Rough figures, taken from calculations and perturbed at random

- cubic BN, C–O complex (C$_{N}$–O$_{N}$): approximate HSE06 hybrid DFT (remark: at or just beyond a band edge in HSE06) (0/2-) CTL above the VBM 6 eV
- A-type La$_2$O$_3$, Al–Sr complex (Al$_{La}$–Sr$_{La}$): approximate HSE06 hybrid DFT (remark: the host may rearrange around Al_La–Sr_La(+1)) (+/0) CTL above the VBM 0.72 eV
- sinoite (Si$_2$N$_2$O), N–O complex (N$_{O}$–O$_{N}$): approximate HSE06 hybrid DFT (0/2-) CTL above the VBM 5.45 eV
- α-Al$_2$O$_3$ in R$\bar{3}$c, Zn–H complex (Zn$_{Al}$–H$_{i}$): approximate HSE06 hybrid DFT (0/2-) CTL above the VBM 6.36 eV